Estimated by a model fitted to DFT

| Crystal | Theory | Remark | Result |
|---|---|---|---|
| cubic YH2(111) on a hexagonal Ta2AlC(0001) substrate | ML-estimated r2SCAN+rVV10 | - | work of separation per unit area 2.59 J/m² |
| orthorhombic ZrTe5(010) on a hexagonal TaSi2(10-10) substrate | ML-estimated r2SCAN+rVV10 | - | work of separation per unit area 1.27 J/m² |
| face-centered cubic Ag(100) on a hexagonal HfB2(11-20) substrate | ML-estimated r2SCAN+rVV10 | - | work of separation per unit area 2.73 J/m² |
| Im-3m Fe(110) on I4/m Ti4O5(001) | ML-estimated r2SCAN+rVV10 | - | work of separation per unit area 3.35 J/m² |
| NaCl-type NdSb(100) on a cubic antiperovskite Ca3PN(100) substrate | ML-estimated r2SCAN+rVV10 | this method failed a lab check: work of separation | work of separation per unit area 1.33 J/m² |
| cubic TiIr3(100) on an orthorhombic InS(100) substrate | ML-estimated r2SCAN+rVV10 | this method failed a lab check: work of separation | work of separation per unit area 2.93 J/m² |
| tetragonal TiAl3(112) on a rhombohedral CuRhO2(10-11) substrate | ML-estimated r2SCAN+rVV10 | this method failed a lab check: work of separation | work of separation per unit area 3.46 J/m² |
| Fm-3m LaH2(110) on R-3m Bi(0001) | ML-estimated r2SCAN+rVV10 | - | work of separation per unit area 1.02 J/m² |
| α-W(110) on a hexagonal CdSe(10-10) substrate | ML-estimated r2SCAN+rVV10 | this method failed a lab check: work of separation | work of separation per unit area 1.78 J/m² |
| hcp Lu(10-11) on an orthorhombic Nb2B3(010) substrate | ML-estimated r2SCAN+rVV10 | - | work of separation per unit area 4.09 J/m² |
| cubic LaS(100) on a tetragonal LaOF(001) substrate | ML-estimated r2SCAN+rVV10 | this method failed a lab check: work of separation | work of separation per unit area 1.49 J/m² |
| R-3m BaGeF6(10-10) on Fm-3m BaSe(100) | ML-estimated r2SCAN+rVV10 | - | work of separation per unit area 0.28 J/m² |
| bcc Cs(100) on a fcc Cu(111) substrate | ML-estimated r2SCAN+rVV10 | - | work of separation per unit area 0.81 J/m² |
| Ca(001)/Sc-terminated ScB2(11−21) interface | ML-estimated r2SCAN+rVV10 | this method has passed no lab check, and failed one on pairs that react | interface separation energy 1.33 J/m² |
| Pm-3m PrCd(110) on P6422 TaSi2(10-10) | ML-estimated r2SCAN+rVV10 | - | work of separation per unit area 2.69 J/m² |
| Ag(001)/graphite-type C(0001) interface | ML-estimated r2SCAN+rVV10 | this method failed its lab check | interface separation energy 0.45 J/m² |